ML-r2SCAN predicts that OsNaTlO₄ (I4̄) has a hole mass of 7 m0.
ML-r2SCAN predicts that a (111) slab of BaGeN₂ (Pbca) has a surface formation energy of 1.0 J m-2.
ML-HSE06 + spin-orbit coupling gives the Zn₀.₈₇₅Mg₀.₁₂₅Se₀.₉₃₇₅Te₀.₀₆₂₅/In₀.₈₇₅Ga₀.₁₂₅As₀.₅₆₂₅P₀.₄₃₇₅ heterojunction grown on GaAs(001) (remark: this method failed a lab check) a ΔEc (In₀.₈₇₅Ga₀.₁₂₅As₀.₅₆₂₅P₀.₄₃₇₅ relative to Zn₀.₈₇₅Mg₀.₁₂₅Se₀.₉₃₇₅Te₀.₀₆₂₅) of -0.5 eV.
ML-r²SCAN+rVV10 predicts that a (0001) slab of ScYCaS (P3̄m1) has a surface formation energy of 0.8 J m-2.
ML-r2SCAN predicts that amorphous Si₃₀.₅Mg₆.₇O₅₂.₇N₁₀ (remark: a learned potential made the glass) has a per-atom formation energy of -2.6 eV atom⁻¹.
ML-r²SCAN with HSE06 band edges predicts that Co on Ge's site in Ge5Si11 (P1) (remark: further charges may be stable) has a (−1/0) thermodynamic transition level above the valence band edge of 0.6 eV.
ML-HSE06 + spin-orbit coupling predicts that the indium phosphide/ZnMgSe (Zn content 62.5%) heterojunction grown on InP(001) (remark: this method failed a lab check) has a ΔEv (InP relative to Zn₀.₆₂₅Mg₀.₃₇₅Se) of 0.6 eV.
ML-r2SCAN predicts that Er5Si3 on AlN(000-1) has an areal energy density of the interface of 1.6 J m-2.
ML-HSE06, on the structure from r²SCAN+rVV10 gives CrLiS₂ (P6₃mc) a high-frequency relative permittivity of 6.9.
an ML model of a dielectric-dependent hybrid + spin-orbit coupling gives SrZr0.25Ti0.75O3/Sr0.5Pb0.5TiO3 on SrTiO3(001) (remark: this method failed a lab check) a ΔEc (Sr₀.₅Pb₀.₅TiO₃ relative to SrZr₀.₂₅Ti₀.₇₅O₃) of -0.1 eV.
ML-r²SCAN with HSE06 band edges predicts that the point defect Ti_{Ta} in aluminium tantalate (C2/m) (in the growth regime where the defect forms most readily) (remark: further charges may be stable) has a formation energy ΔEf with the Fermi level at the center of the bandgap of 0.4 eV.
ML-r2SCAN gives Y₃RuP₄O₁₆ (Cc) an εs of 10.
ML-HSE06 gives Ga₃In₃Tl₄Al₆Se₂₀ (P3̄) an estimated band gap Eg of 2.4 eV.
an ML model of the study of adsorption in HSE06 (starting from r²SCAN's structures) gives a (303̄1) slab of Al₂TiB₆ (P6/mmm) a HSE06 adsorption energy of H of -0.9 eV.
ML-r²SCAN+U and HSE06 predicts that Mn₃Zn₂O₈ (C2/c) has a high-frequency relative permittivity of 5.5.
ML-r²SCAN+rVV10 with HSE06 band edges gives R-3m Sb2Te2Se(0001) on P-31m InSiTe3(0001) a ΔEv (Sb₂Te₂Se relative to InSiTe₃) of 0.6 eV.